BeSnGePbF8 [Pmn21]; ML-DFT-HSE06; sub-bandgap reflectance: 0.0638
SrSc3O6(AsO4)2 [P2_1/m]; ML-DFT-HSE06; sub-bandgap reflectance: 0.073
RbCa14Mg7SnAs15 [P-1]; ML-DFT-HSE06; sub-bandgap reflectance: 0.220
SrPt(NO4)2 [C2/c]; ML-DFT-HSE06; sub-bandgap reflectance: 0.078
SnCoSi2O6 [C2/c]; ML-DFT-HSE06; sub-bandgap reflectance: 0.092
Ba3HfSe7 [Imm2]; ML-DFT-HSE06; sub-bandgap reflectance: 0.180
FeLuWO6 [P4_2nm]; ML-DFT-HSE06; sub-bandgap reflectance: 0.147
AlGa2Sb3 [Cc]; ML-r2SCAN and r2SCAN+rVV10; sub-bandgap reflectance: 0.325